Machine-learning estimates, not calculations

- tetragonal SrAu2O4(112) covered by hexagonal Pt2Ge(10-10): ML-predicted r2SCAN+rVV10 (remark: this method failed a lab check: work of separation) interface separation energy 2.6 J m-2
- cubic LiGa(111) covered by tetragonal NbPd3(112): ML-predicted r2SCAN+rVV10 interface separation energy 2.1 J m-2